Surrogate-model predictions

- hexagonal La2O3, 1NN complex of the S_O substitutional defect with the Ni_i defect: ML-HSE06 (remark: shallow levels aren't counted) transition level above valence band (+6/+4) 1.09 eV
- α-Al2O3, Se on the O sublattice paired with the Cr interstitial at nearest-neighbour distance: ML-estimated HSE06 (remark: shallow levels aren't counted) energy of the +3/+2 transition above the valence band top 1.64 eV
- wurtzite ZnO [P63mc], C-on-O substitution with Hf occupying one Zn site as its nearest neighbour: surrogate HSE06 (remark: shallow levels aren't counted) transition level above valence band (+2/+1) 0.74 eV
- h-BN, Ca on B's site next to interstitial Co: ML-HSE06 (remark: shallow levels aren't counted) transition level above valence band (+1/0) 2.5 eV
- cubic Y2O3 [Ia-3], yttrium vacancy beside antimony on the yttrium site: surrogate HSE06 (remark: shallow levels aren't counted) transition level above valence band (-3/-4) 5.57 eV
- InGaZnO4 [P2/m], hydrogen interstitial beside rhenium substituting for zinc, an ordered alloy: ML-HSE06 (remark: shallow levels aren't counted) (+4/+3) level measured from the valence band maximum 1.33 eV
- ferroelectric orthorhombic HfO2, 1NN complex of an extra Co atom between lattice sites with substitutional C on the Hf site: ML-predicted HSE06 (remark: shallow levels aren't counted) transition level above valence band (-5/-6) 6.02 eV
- bixbyite In2O3 [Ia-3], Li atom occupying an In site next to Si replacing an In atom: estimated HSE06 (remark: shallow levels aren't counted) transition level above valence band (+1/0) 0.97 eV